Approximate values from a learned model for materials that may not exist

[ML-DFT (r2SCAN)] Sc2Ba2O5 (Ima2, No. 46) (remark: without LO-TO splitting): ω_max(Γ) = 696 cm⁻¹
[ML-r2SCAN+U] Sr3Cr2Ti3O12 (Ia-3d) (remark: without LO-TO splitting): ω_max(Γ) = 829 cm⁻¹
[ML-DFT (r2SCAN)] Sr2AgO2F (R-3m) (remark: without LO-TO splitting): ω_max(Γ) = 554 cm⁻¹
[ML-r2SCAN+U] SbAlO3 (Pna21, No. 33) (remark: without LO-TO splitting): ω_max(Γ) = 891 cm⁻¹